Throughout this document, values are a machine-learned model's estimates of what the named functional would produce, not calculations or measurements. Some random noise has been added.

The surrogate r2SCAN value of the segregation energy (dopant energy at the best interface site minus that inside the semiconductor) for an interstitial Zn atom at the plane of contact between ZrMo2 (relaxed from COD 1522745) and Si(111) (remark: an idealized interface) is about -0.9 eV.
When a vacancy decorated with three N on adjacent substitutional sites in Ge with an interstitial Li atom attached (remark: all defects neutral) is treated with surrogate HSE06, the interstitial trapping energy is about 2.2 eV.
Surrogate HSE06 binding energy for Au occupying one Al site immediately neighbouring one P atom in place of a host N atom in wurtzite AlN (remark: all defects neutral): about 2.3 eV.
Using surrogate r2SCAN, we find that the segregation energy (minimum dopant energy over interface sites minus its energy within the semiconductor) for an interstitial Ti atom at the Si(111) face beneath a layer of WP2 (remark: an idealized interface) is about -1.26 eV.
Q: What is the surrogate r2SCAN dopant segregation energy (positive if the dopant prefers the semiconductor interior to every interface site) for an interstitial C atom at the buried interface of Ni3Ge-covered Si(111) (remark: an idealized interface)? A: -1.9 eV.
System: a substitutional As atom at the interface of Ge(110) with an overlayer of Ru2Si (remark: an idealized interface); functional: surrogate r2SCAN; segregation energy (best interface site versus semiconductor bulk, negative values favour pile-up): -0.8 eV.
Going by surrogate r2SCAN, the interfacial dopant segregation energy for a single F interstitial at the plane of contact between Bi and Si(111) (remark: an idealized interface) should be about -2.3 eV.
For a system consisting of the first-neighbour pair formed by an extra Mn atom between lattice sites and a single vanadium atom replacing Ge in SiGe (F-43m), the surrogate HSE06 pair dissociation energy (energy needed to split the neutral pair into isolated neutral defects) is about 1.8 eV.
